hexagonal CdS(10-10)/tetragonal BaMoO$_4$(001) interface; ML-r2SCAN+rVV10 with HSE06 band edges; valence-band edge of CdS above that of BaMoO$_4$: 2.17 eV
face-centered cubic Pt, Si in dilute solid solution; ML-r²SCAN; dissolution energy from the elemental solute: -1.40 eV
CaP2O6 in P21/c; ML-r²SCAN; predicted energy gap: 6.47 eV
Na$_2$Pb$_2$S$_3$ (0001) surface in R-3m, no. 166; ML-r2SCAN+rVV10; ionization potential (IP): 3.03 eV